Values estimated by a neural network (not first-principles results):

Calculations on the Nd2SiS(114) surface (I41/amd) with ML-r²SCAN+rVV10 yield a surface formation energy of 1.0 J m⁻². With ML-DFT-r2SCAN, we obtain for amorphous Ga5Ge45As12Se38 (remark: a learned potential made the glass) an εs of 20. Calculations on MnPt2B (R3m) with ML-DFT-r2SCAN yield an incompressibility of 189 GPa. Calculations on the CsNbO3/Ba0.5Sr0.5TiO3 interface (substrate: NaTa0.75Sb0.25O3(001)) with an ML model of a dielectric-dependent hybrid + SOC (remark: this method failed a lab check) yield a barrier height for electrons going from CsNbO3 to Ba0.5Sr0.5TiO3 of 0.5 eV.